Output of a DFT surrogate for known or invented materials

At the ML-r2SCAN+rVV10 level, Pt5Te8 in Cccm shows an intensity reflection coefficient at 650 nm of 58.1 %.
At the ML-r2SCAN level, tetragonal Ru$_8$MoGa$_7$ in No. 139 shows an intensity reflection coefficient at 650 nm of 50.6 %.